Estimated by a model fitted to DFT

- I4/mcm CsN3 (101) deposited on R-3m AgInO2 (01-12): ML-predicted r2SCAN+rVV10 interface separation energy 0.63 J/m^2
- F-43m GaP (110) deposited on I4/mmm Tb2O2Te (101): ML-predicted r2SCAN+rVV10 interface separation energy 0.72 J/m^2
- I4/mcm Co2B (101) deposited on Pm-3m Pd3Sn (100): ML-predicted r2SCAN+rVV10 interface separation energy 3.69 J/m^2
- P42/mnm TiO2(100) on I-42d SiO2(001): ML-predicted r2SCAN+rVV10 interface separation energy 1.72 J/m^2
- Fm-3m Rb2Te(111) on R-3c Ga2O3(0001): ML-predicted r2SCAN+rVV10 interface separation energy 0.66 J/m^2
- Pmc2_1 AlGaN2 (010) [wurtzite (10-10)] deposited on Fm-3m Rb2PtCl6 (100): ML-predicted r2SCAN+rVV10 interface separation energy 0.37 J/m^2
- P6_3/mmc CrSb (0001) deposited on Fd-3m C (111): ML-predicted r2SCAN+rVV10 (remark: this method failed a lab check: work of separation) interface separation energy 3.97 J/m^2
- Pm-3m LaCd (110) deposited on Fm-3m K2Se (111): ML-predicted r2SCAN+rVV10 (remark: this method failed a lab check: work of separation) interface separation energy 0.41 J/m^2